Estimated by a model fitted to DFT

| formula | case | theory | remark | -2/-3 level relative to the VBM [eV] |
|---|---|---|---|---|
| α-quartz SiO2 | complex of Li replacing a Si atom and P in place of one O atom | estimated HSE06 | shallow levels aren't counted | 6.31 |